Surrogate-model predictions

{"formula": "alpha-Al2O3", "case": "N_i interstitial beside Na on the Al site", "xc": "ML-estimated HSE06", "remark": "shallow levels aren't counted", "+3/+2 transition level relative to the CBM (downward) [eV]": 7.88}